Learned estimates of DFT results (not calculations)

Within ML-r2SCAN+D3, a-As<sub>8</sub>Sb<sub>13</sub>S<sub>79</sub> (at.%) (remark: a learned potential made the glass) is found to have a predicted E<sub>g</sub> (without band tails) of 1.74 eV.